# Estimates from a network trained on simulations (not simulated directly)

K2SiSb2 [Ibam] | ML-HSE06 hybrid DFT | predicted bandgap energy 1.04 eV
Ti2Al2Co2In5 [P2/m], (10-1) surface | ML-RPBE | RPBE adsorption energy of H -0.28 eV
Ca4SiN4 [P21/c], O on N's site, in the growth that favours it most | ML-r2SCAN with HSE06 band edges (remark: further charges may be stable) | E$_{form}$ (E$_F$ at midgap) -0.13 eV
GaAs(110) on top of BiScO$_3$(010) | ML-r2SCAN+rVV10 with HSE06 band edges | valence band offset ΔE$_v$ (positive if lower in BiScO$_3$) 2.43 eV
SrSnO$_3$(010) on top of MgMoN$_2$(10$\bar{1}$2) | ML-r2SCAN+rVV10 with HSE06 band edges | valence band offset ΔE$_v$ (positive if lower in MgMoN$_2$) -3.38 eV
Ge(100) contacted by TaSb$_2$(10$\bar{1}$) | ML-r2SCAN+rVV10 with HSE06 band edges (remark: this method failed a lab check) | Schottky barrier to the conduction band 0.71 eV
AuCu$_3$/N-terminated diamond(001) | ML-r2SCAN with HSE06 band edges (remark: this method failed a lab check) | Schottky barrier to the conduction band 3.30 eV
amorphous Ga81Bi19 oxide | ML-r2SCAN+rVV10 (remark: a learned potential made the glass) | formation energy -1.89 eV/atom